| Compound | Functional | Remark | Result |
|---|---|---|---|
| amorphous As50Ge6Te44 | ML-r2SCAN+D3 | a learned potential made the glass | estimated bandgap energy with band tails omitted 1.07 eV |
| a-Te$_{54}$As$_{46}$ | ML-HSE06 hybrid DFT | a learned potential made the glass | estimated bandgap energy with band tails omitted 1.32 eV |
| amorphous Al36Ti34Si30 oxide | ML-r2SCAN meta-GGA | a learned potential made the glass | estimated gap with tail states 3.04 eV |
| a-Te$_{54}$Ge$_{33}$Si$_{13}$ | ML-HSE06 hybrid DFT | a learned potential made the glass | estimated bandgap energy with band tails omitted 1.37 eV |
| a-Si$_{0.93}$Y$_{0.07}$O$_{1.66}$N$_{0.2}$ | ML-r2SCAN meta-GGA | a learned potential made the glass | estimated gap with tail states 4.02 eV |
| a-Si$_{0.63}$Ti$_{0.2}$Sc$_{0.17}$O$_{1.51}$N$_{0.27}$ | ML-HSE06 hybrid DFT | a learned potential made the glass | estimated gap with tail states 3.65 eV |
| a-S$_{86}$Si$_{14}$ | ML-HSE06 hybrid DFT | a learned potential made the glass | estimated bandgap energy with band tails omitted 3.45 eV |
| a-Te$_{51}$Ge$_{28}$As$_{21}$ | ML-r2SCAN+D3 | a learned potential made the glass | estimated bandgap energy with band tails omitted 0.99 eV |
| amorphous Ge15Si10Te75 | ML-r2SCAN+D3 | a learned potential made the glass | estimated bandgap energy with band tails omitted 1.00 eV |
| a-S$_{64}$Te$_{20}$Sn$_{16}$ | ML-r2SCAN+D3 | a learned potential made the glass | estimated bandgap energy with band tails omitted 1.35 eV |
| a-Mg$_{0.61}$Si$_{0.27}$Sr$_{0.12}$O$_{0.92}$N$_{0.23}$ | ML-r2SCAN meta-GGA | a learned potential made the glass | estimated gap with tail states 2.93 eV |
| amorphous Si83Al17 oxynitride with 19% N | ML-HSE06 hybrid DFT | a learned potential made the glass | estimated gap with tail states 5.08 eV |
| a-Te$_{55}$As$_{17}$Sb$_{16}$Nb$_{12}$ | ML-r2SCAN+D3 | a learned potential made the glass | estimated bandgap energy with band tails omitted 1.05 eV |
| a-S$_{69}$Si$_{31}$ | ML-r2SCAN+D3 | a learned potential made the glass | estimated bandgap energy with band tails omitted 3.15 eV |
| a-Se$_{40}$Ge$_{38}$Sb$_{13}$Te$_{9}$ | ML-r2SCAN+D3 | a learned potential made the glass | estimated bandgap energy with band tails omitted 1.26 eV |
| amorphous As15Ge12Se53Te20 | ML-r2SCAN+D3 | a learned potential made the glass | estimated bandgap energy with band tails omitted 1.47 eV |
| a-Se$_{51}$Si$_{32}$S$_{17}$ | ML-HSE06 hybrid DFT | a learned potential made the glass | estimated bandgap energy with band tails omitted 3.13 eV |
| a-Al$_{0.68}$Si$_{0.32}$O$_{0.94}$N$_{0.48}$ | ML-HSE06 hybrid DFT | a learned potential made the glass | estimated gap with tail states 4.21 eV |
| a-TiO$_{2}$-Al$_{2}$O$_{3}$-Ta$_{2}$O$_{5}$-SiO$_{2}$ (molar ratio 56:26:7.3:10.7) | ML-r2SCAN meta-GGA | a learned potential made the glass | estimated gap with tail states 3.05 eV |
| a-Ge$_{34}$As$_{29}$Se$_{26}$Te$_{11}$ | ML-r2SCAN+D3 | a learned potential made the glass | estimated bandgap energy with band tails omitted 1.23 eV |
| a-S$_{45}$As$_{33}$Ge$_{22}$ | ML-r2SCAN+D3 | a learned potential made the glass | estimated bandgap energy with band tails omitted 1.78 eV |
| a-Ge$_{30}$S$_{60}$Sb$_{10}$ | ML-r2SCAN+D3 | a learned potential made the glass | estimated bandgap energy with band tails omitted 2.06 eV |
| a-S$_{53}$Sb$_{20}$Si$_{14}$Te$_{13}$ | ML-HSE06 hybrid DFT | a learned potential made the glass | estimated bandgap energy with band tails omitted 2.30 eV |
| a-Te$_{50}$S$_{46}$Sb$_{4}$ | ML-HSE06 hybrid DFT | a learned potential made the glass | estimated bandgap energy with band tails omitted 1.39 eV |